Formula & Symmetry & System & Functional & Remark & Result \\
\hline
Ag₂HgGeS₄ & Pc, monoclinic & Hg_Ge, growth conditions most conducive to defect formation & ML-r2SCAN with HSE06 band edges & further charges may be stable & formation energy for E_F in the middle of the band gap 1.64 eV \\
Zr2NiPt & P4/mmm & - & ML-r2SCAN meta-GGA & - & bulk modulus B 162 GPa \\
CsYSe2 & R-3m & - & ML-r2SCAN+rVV10 & - & conduction-band effective mass 0.48 m_e \\
Ag₅Au₄H₂ & C2/m, monoclinic & (312̄) surface plane & ML-r2SCAN meta-GGA & - & E_vac − E_F 4.68 eV \\
La₁₄Co₆Si₃Sb₁₉ & P1̄, triclinic & - & ML-r2SCAN+rVV10 & - & plasma frequency ω_p 1.40 eV \\
amorphous Pb₀.₅₂Ti₀.₄₈O₁.₄₈ & - & - & ML-r2SCAN+rVV10 & a learned potential made the glass & elastic modulus 49.7 GPa \\
amorphous Sn₀.₃Hf₀.₇O₂/SiGe & - & - & ML-r2SCAN with hybrid band edges & a learned potential made the glass; this method failed a lab check & conduction band offset (barrier for electrons) 0.93 eV \\
Zr6WIr5 & Immm & - & ML-r2SCAN meta-GGA & - & bulk modulus B 205 GPa \\
SnB5O7F3 & Cmc21 & (110) surface, from the bulk band edges & ML-HSE06 hybrid DFT & - & VBM depth below vacuum 8.19 eV \\
Ti₄Cr₁₆Ir₁₅Ru₅ & P4/nmm, tetragonal & - & ML-r2SCAN meta-GGA & - & predicted VBM–CBM gap 0.00 eV \\
K₂Cd₃Te₄ & Ibam, orthorhombic & - & ML-HSE06 hybrid DFT & - & predicted VBM–CBM gap 2.29 eV \\
amorphous Ga₇Ge₂₇Se₆₀Si₆ & - & - & an ML model of a learned potential & - & mass density 4.27 g/cm^3 \\
β-Al₀.₅In₀.₂₅Sc₁.₂₅O₃/β-In₀.₅Al₀.₅GaO₃ heterostructure, strained to β-Al₁.₅In₀.₅O₃ (001) & - & - & an ML model of a dielectric-dependent hybrid+SOC & this method failed a lab check & E_c(second layer) - E_c(first layer) -1.37 eV \\
Bi₃Ta₁₂SbO₃₆ & Cm, monoclinic & - & ML-HSE06 hybrid DFT & - & predicted VBM–CBM gap 3.92 eV \\
Ta4InMn & P4/mmm & - & ML-r2SCAN meta-GGA & - & E_f 0.02 eV atom⁻¹ \\
Pd₂CaBi₃ & Pcca, orthorhombic & (101) surface plane & ML-r2SCAN meta-GGA & - & HCOO adsorption energy (r2SCAN) -2.27 eV \\
Hf₃Th₂ & Pnma, orthorhombic & paired Hf-on-Th and Th-on-Hf antisites, charge: 0 & ML-r2SCAN meta-GGA & - & formation energy of a close antisite pair 0.21 eV \\
Mg₀.₃₇₅Hg₀.₆₂₅Te/Cd₀.₅₆₂₅Mg₀.₄₃₇₅Se₀.₃₁₂₅Te₀.₆₈₇₅ heterostructure, strained to MgTe (001) & - & - & ML-HSE06+SOC & this method failed a lab check & E_v(first layer) - E_v(second layer) 0.47 eV \\
AlGa₃PS₄ & Ibam, orthorhombic & - & ML-r2SCAN meta-GGA & - & static relative permittivity 8.3 \\
Ru2Sn & Pnma & Ru and Sn on each other's sites, charge: 0 & ML-r2SCAN meta-GGA & - & formation energy of a close antisite pair 1.11 eV \\
TiAlGaPtO₇ & P4̄2m, tetragonal & T = 300 K & ML-r2SCAN meta-GGA & - & κ_L (isotopically pure) 17.1 W m-1 K-1 \\
BaSrAg2O4 & I4/mmm & - & ML-r2SCANh & - & E_f -1.62 eV atom⁻¹ \\
BaLa2Al2TiO9 & P3c1 & interstitial Li & an ML model of the study of a defect (r2SCAN, against HSE06's band edges) & further charges may be stable & defect formation energy for a midgap Fermi level, minimized over the allowed atomic chemical potentials 0.89 eV \\
BaCuP₂S₇ & P1̄, triclinic & - & ML-r2SCAN meta-GGA & without LO-TO splitting & highest-frequency Γ mode without LO–TO splitting 613 cm⁻¹ \\